Approximate values from a learned model for materials that may not exist

formula  functional  remark  result
perovskite gadolinium orthogallate (110)/monoclinic hafnium oxide (10-1) interface  ML-r²SCAN+rVV10 with HSE06 band edges  4f levels left out  conduction band step from HfO2 to GdGaO3 -0.45 eV
trigonal CaMg2Bi2(10-11)/antifluorite potassium sulfide (110) interface, lattice match 2  ML-r²SCAN+rVV10 with HSE06 band edges  -  conduction band step from K2S to CaMg2Bi2 0.00 eV
orthorhombic LaAsTe(001)/tetragonal palladium(II) selenide (001) interface  ML-r²SCAN+rVV10 with HSE06 band edges  -  conduction band step from PdSe to LaAsTe 0.16 eV
rhombohedral calcium cyanamide (01-12)/cubic germanium(111) interface  ML-r²SCAN+rVV10 with HSE06 band edges  -  conduction band step from Ge to CaCN2 1.58 eV